Calculated results with some random noise added

Crystal	Space group	Case	Functional	Remark	Result
zinc-blende GaAs	-	extra H atom between lattice sites adjacent to an empty As lattice site	approximate HSE06	v_As–H_i can rearrange into a lower defect; v_As can rearrange into a lower defect	binding energy in the neutral charge state 2.51 eV
GeO2	P42/mnm	diffusing W interstitials with charge +3, rutile, unpaired electrons: 1	approximate r2SCAN	-	hopping barrier for long-range diffusion (along [0 0 1]) 2.37 eV
monoclinic HfO2	-	vacancy of Hf next to a vacancy of O	approximate HSE06	v_Hf–v_O(-4) may not be converged	ε(-3/-4) referenced to the valence band edge 5.8 eV
diamond cubic Si	Fd-3m	substitutional C on the Si site and an interstitial Na atom side by side	approximate HSE06	the host may rearrange around C_Si–Na_i(-1)	E_C − ε(+1/-1) 0.71 eV
4H-SiC	-	Cl on C's site	approximate HSE06	-	0/-1 level below the conduction band minimum 0.48 eV
monoclinic ZrO2	-	substitutional Cl on the O sublattice	approximate HSE06	-	+1/0 charge-state transition energy above the VBM 4.73 eV
SiGe, ordered as zinc blende (the real alloy is random)	-	B on Ge's site next to a vacancy of Ge	approximate HSE06	B_Ge–v_Ge(-2) can rearrange into a lower defect; B_Ge–v_Ge(-3) can rearrange into a lower defect; at or just beyond a band edge in HSE06	(-2/-3) level measured from the valence band maximum 0.98 eV
cubic Y2O3	-	F_O-V_O complex	approximate HSE06	-	energy released by the reaction F_O(+1) + v_O(+1) → F_O–v_O(+2) -0.06 eV